Crystal & Space group & System & Theory & Work function [eV] \\
\hline
tetragonal ThPdAl$_{2}$ & I4/m & (001) surface & ML-DFT (r2SCAN) & 3.79 \\
hexagonal CuCrTe$_{2}$ & P6/mmm & (11$\bar{2}$0) surface & ML-DFT (r2SCAN) & 4.93 \\